Learned estimates of DFT results for possibly hypothetical materials

| crystal | space group | theory | colour CIELAB (L*) |
|---|---|---|---|
| AgMgRu4 | P4/mmm | ML-r2SCAN meta-GGA | 85.0 |
| BaPdZn2 | R3m | ML-r2SCAN meta-GGA | 82.2 |
| OsAl5 | I4/mcm | ML-r2SCAN meta-GGA | 74.6 |
| ordered Al0.5In0.5B3Rh | Pmma | ML-r2SCAN meta-GGA | 75.0 |